# Neural-network predictions for real and hypothetical materials

With ML-vdW-DF3-opt2, we obtain for Sr$_4$Sb$_3$AsS$_4$ [P4mm] an estimated E$_g$ of 0.00 eV.